Surrogate-model predictions

surrogate r2SCAN+rVV10 run on Al(110) (Fm-3m) on Ca3WO6(010) (P21/c) (remark: this method failed a lab check: work of separation) finished: work of separation = 1.66 J m⁻²